Estimates for ideal, clean interfaces

Q: What does ML-predicted r2SCAN+rVV10 give for fcc Co(110) with a L10 NbIr(110) overlayer?
A: The work of separation (WoS) is 4.6 J/m^2.

Task: estimate the ML-predicted r2SCAN+rVV10 result for antifluorite Na₂O(110) with an orthorhombic Nb₂B₃(010) overlayer (remark: this method failed a lab check: work of separation).
Answer: work of separation (WoS) 1.9 J/m^2

Task: estimate the ML-predicted r2SCAN+rVV10 result for cubic ZnSe₂(100) with a cubic PbSe(100) overlayer.
Answer: work of separation (WoS) 0.6 J/m^2

Task: estimate the ML-predicted r2SCAN+rVV10 result for Be(0001)/SrO(110) (remark: this method failed a lab check: a work of adhesion's change between two substrates).
Answer: interfacial cleavage energy 1.6 J/m^2

Q: What does ML-predicted r2SCAN+rVV10 give for rhombohedral Sr₃P₂O₈(0001) with a trigonal SiO₂(10-10) overlayer?
A: The work of separation (WoS) is 1.8 J/m^2.

Task: estimate the ML-predicted r2SCAN+rVV10 result for cementite-type Cr₃C(010) with a bcc Na(111) overlayer.
Answer: work of separation (WoS) 1.5 J/m^2

Task: estimate the ML-predicted r2SCAN+rVV10 result for hexagonal Sc₅Si₃(0001) with a hexagonal CuS(0001) overlayer.
Answer: work of separation (WoS) 3.7 J/m^2

Q: What does ML-predicted r2SCAN+rVV10 give for fcc Cu(111) with a hexagonal NbAu₂(10-11) overlayer?
A: The work of separation (WoS) is 3.2 J/m^2.

Q: What does ML-predicted r2SCAN+rVV10 give for Fm-3m Au(100) on P4/mmm Ba2Nb5O9(001)?
A: The work of separation (WoS) is 1.7 J/m^2.

Task: estimate the ML-predicted r2SCAN+rVV10 result for L12 ThRh₃(110) with a β-Mo₂N(100) overlayer.
Answer: work of separation (WoS) 4 J/m^2

Task: estimate the ML-predicted r2SCAN+rVV10 result for tetragonal Ta₄N₅(001) with a rhombohedral Pt₂Te₃(0001) overlayer.
Answer: work of separation (WoS) 1 J/m^2

Task: estimate the ML-predicted r2SCAN+rVV10 result for hexagonal YCu₅(10-10) with a rutile IrO₂(100) overlayer.
Answer: work of separation (WoS) 4.3 J/m^2

Q: What does ML-predicted r2SCAN+rVV10 give for anti-Ruddlesden-Popper Ca₄P₂O(001) with a cubic LaTe(100) overlayer (remark: this method failed a lab check: work of separation)?
A: The work of separation (WoS) is 1.2 J/m^2.

Task: estimate the ML-predicted r2SCAN+rVV10 result for pyrite-type PtAs₂(100) with a cubic LaPd₃(110) overlayer (remark: this method failed a lab check: work of separation).
Answer: work of separation (WoS) 2.5 J/m^2

Task: estimate the ML-predicted r2SCAN+rVV10 result for fcc Au(100) with a cubic AcH₂(110) overlayer.
Answer: work of separation (WoS) 2 J/m^2

Q: What does ML-predicted r2SCAN+rVV10 give for cubic SrPd₂(100) with a cubic ScSb(100) overlayer?
A: The work of separation (WoS) is 1.8 J/m^2.

Q: What does ML-predicted r2SCAN+rVV10 give for Fd-3m ZrW2(100) on Fm-3m NdS(100)?
A: The work of separation (WoS) is 2.2 J/m^2.

Q: What does ML-predicted r2SCAN+rVV10 give for Ba(110)/SnO₂(110) (remark: this method failed a lab check: a work of adhesion's change between two substrates)?
A: The interfacial cleavage energy is 2.4 J/m^2.

Q: What does ML-predicted r2SCAN+rVV10 give for P42/mnm MoO2(100) on P-3m1 MgCl2(0001) (remark: this method failed a lab check: work of separation)?
A: The work of separation (WoS) is 0.1 J/m^2.

Task: estimate the ML-predicted r2SCAN+rVV10 result for hexagonal MnTe(10-10) with a tetragonal MoSi₂(001) overlayer (remark: this method failed a lab check: work of separation).
Answer: work of separation (WoS) 0.9 J/m^2

Task: estimate the ML-predicted r2SCAN+rVV10 result for cubic ZrRu(100) with a B2 ErMg(100) overlayer.
Answer: work of separation (WoS) 3.8 J/m^2

Task: estimate the ML-predicted r2SCAN+rVV10 result for orthorhombic Zn₂SnO₄(100) [spinel (110)] with a monoclinic TiS₃(001) overlayer.
Answer: work of separation (WoS) 0.5 J/m^2

Task: estimate the ML-predicted r2SCAN+rVV10 result for PbFCl-type CaHBr(001) with an orthorhombic PtGe(001) overlayer (remark: this method failed a lab check: work of separation).
Answer: work of separation (WoS) 0.2 J/m^2

Task: estimate the ML-predicted r2SCAN+rVV10 result for trigonal SnSe₂(0001) with a tetragonal NbP(101) overlayer (remark: this method failed a lab check: work of separation).
Answer: work of separation (WoS) 2 J/m^2